| crystal | space group | system | functional | result |
|---|---|---|---|---|
| hexagonal lanthanum | No. 194 | single bismuth impurity atom | ML-r2SCAN | solution enthalpy referenced to the pure solute element -2.14 eV |
| triclinic MoCuO$_3$F$_2$ | No. 2 | neutral molybdenum-site vacancy ($\mathrm{V_{Mo}}$), Mo-rich | ML-r2SCAN | defect formation enthalpy ΔH$_f$ 12.55 eV |